# A fitted model's guesses for known or invented materials (not calculations)

ML-r²SCAN gives ZrSbPd4 (space group P4/mmm) an elastic modulus of 119 GPa.
ML-r2SCAN+rVV10 gives RbBaPdTaO6 (space group P2_1/c) an elastic modulus of 150 GPa.
ML-r²SCAN predicts that La5Pd2Sn (space group R-3m) has an elastic modulus of 37.9 GPa.
ML-r²SCAN gives HfTi2Ga (space group Cmcm) an elastic modulus of 152 GPa.